# Properties predicted by machine learning for possibly hypothetical materials

Task: estimate the ML-r2SCAN meta-GGA result for a-SiO2/a-HfO2 (oxide layer: 75% Cs + 25% Ca) (remark: a learned potential made the glass; this method failed a lab check; the HfO2 is largely crystalline).
Answer: ΔV_th -1.981 V

Task: estimate the ML-r²SCAN+rVV10 result for the YCuS2 (100)/CuGaTe2 (103) interface, lattice match 3 (remark: this method failed a lab check).
Answer: W_sep 0.56 J m-2

Task: estimate the ML-r2SCAN meta-GGA result for Rh3Sn in Pm-3m (remark: without LO-TO splitting).
Answer: highest-frequency Γ mode without LO–TO splitting 210 cm^-1

Task: estimate the ML-r²SCAN+rVV10 result for PbSnSe2 in No. 14.
Answer: enthalpy of formation -0.54 eV per atom

Task: estimate the ML-HSE06 hybrid DFT result for AgPdZr2F11(112) surface in No. 12 (from the bulk band edges).
Answer: valence band maximum below the vacuum level 8.09 eV

Task: estimate the ML-HSE06 with spin–orbit coupling result for the Al0.6875Ga0.3125P0.25Sb0.75–InxAl1−xAs (x = 0.5625) heterointerface, (001) orientation, at the in-plane lattice constant of InP (remark: this method failed a lab check).
Answer: valence band offset (Al0.6875Ga0.3125P0.25Sb0.75 relative to In0.5625Al0.4375As) 0.54 eV

Q: What does ML-r²SCAN with HSE06 band edges give for BaSi6 on 4H-SiC(0001) (remark: this method failed a lab check)?
A: The n-type Schottky barrier is 0.91 eV.

Task: estimate the ML-r²SCAN+rVV10 with HSE06 band edges result for Rh(111) on Cu2O(111) (cuprite structure).
Answer: n-type Schottky barrier 1.09 eV